Within ML-r2SCAN+rVV10 on a learned potential's paths, interstitial sulfur (S_i) diffusion in ordered CdTe0.875S0.125 (space group F-43m) (path: the easiest) is found to have a migration barrier Em of 0.55 eV.